Estimated by a model fitted to DFT

According to surrogate r²SCAN, migration of the S_C–Vac_C pair in 3C-SiC in F-43m, no. 216 (2+ charge state) has a migration barrier of 4.6 eV. According to ML-predicted HSE, F_O-Re_Hf in ferroelectric orthorhombic HfO2 (remark: shallow levels aren't counted) has an E(+3/+2) - E_VBM of 2.48 eV.